We used a machine-learned model to estimate what the named method would give for every value below; these are not calculations or measurements. Some random noise has been added.

System: the nearest-neighbour pair of the Ba_Ti substitutional defect and As on the Ti sublattice in TiO2 (P42/mnm); functional: surrogate HSE06; association energy (energy released on pairing, with all species neutral): about 3.11 eV.
Based on surrogate HSE06, the binding energy for interstitial Ni as a nearest neighbour of one Mn atom in place of a host B atom in zinc-blende BAs (remark: all defects neutral) is estimated at 1.1 eV.
For reference, the surrogate HSE06 neutral binding energy (referenced to the two isolated neutral defects, positive if pairing is favoured) for a pair of adjacent defects in SnO2 (P42/mnm) comprising the Be_Sn substitutional defect and the O vacancy is about 4.2 eV.
Method: surrogate HSE06; property: neutral-pair binding energy; structure: the Pt_Hf substitutional defect directly beside the Te-on-O substitution in HfZrO4 (Pc); value: about 2.0 eV.
When the Y-on-B substitution in the first coordination shell of substitutional Nb on the B site in bulk hexagonal BN (remark: all defects neutral) is treated with surrogate HSE06, the defect-pair binding energy is about 1.6 eV.
The surrogate HSE06 result for the neutral binding energy (referenced to the two isolated neutral defects, positive if pairing is favoured) of the Na_i defect and an interstitial Na atom side by side in wurtzite AlN is 2.36 eV.
In the case of Sc2O3 (Ia-3) with P at a site normally held by Sc sitting right next to an extra Ti atom between lattice sites, the association energy (energy released on pairing, with all species neutral) from surrogate HSE06 is 3.00 eV.
Based on surrogate HSE06, the pairing energy (isolated neutral defects minus neutral pair, positive if bound) for Zr occupying one Ti site adjacent to one Si atom in place of a host Ti atom in anatase TiO2 is estimated at 0.2 eV.
System: a pair of adjacent defects in monolayer WSe2 comprising an adsorbed H atom and an adsorbed Cu atom; functional: surrogate HSE06; defect-pair binding energy (all species neutral, positive for attraction): 1.5 eV.
For the first-neighbour pair formed by one Si atom in place of a host O atom and the Cr_i defect in Al2O3 (C2/m) (remark: all defects neutral), the surrogate HSE06 pairwise binding energy is 3.84 eV.
Modelling a single H atom replacing O directly beside a single N atom replacing O in BeO with surrogate HSE06, one finds that the neutral-state binding energy is 1.2 eV.
Surrogate HSE06 puts the complex binding energy (sum of the two neutral formation energies minus that of the neutral pair) for a complex of Ga on the In sublattice and the Se_O substitutional defect at nearest-neighbour separation in bixbyite In2O3 at 0.48 eV.
Based on surrogate HSE06, the defect-pair binding energy (all species neutral, positive for attraction) for WSe2 (P63/mmc) containing an interstitial Pd atom and Ca occupying one W site as nearest neighbours is estimated at 1.70 eV.
The neutral-pair binding energy obtained with surrogate HSE06 for one W atom in an interstitial position in the first coordination shell of one S atom in place of a host As atom in zinc-blende BAs is about 0.83 eV.
The table lists the surrogate HSE06 binding energy (drop in energy from two distant neutral defects to one neutral pair) for quartz-type GeO2 with a single N atom replacing O sitting right next to Ni on the Ge sublattice as 2.0 eV.
The surrogate HSE06 pair binding strength (energy by which the neutral pair lies below its separate neutral constituents) for Cd substituting for Si in the first coordination shell of C on the Si sublattice in hafnon, HfSiO4 is 0.70 eV.
The surrogate HSE06 number for the association energy (energy released on pairing, with all species neutral) of the H_O substitutional defect with Ag occupying one Si site as its nearest neighbour in ZrSiO4 (I41/amd) is 2.6 eV.
With surrogate HSE06, the pairing energy (isolated neutral defects minus neutral pair, positive if bound) for the Li interstitial immediately neighbouring an extra Sc atom between lattice sites in wurtzite ZnO is 0.2 eV.
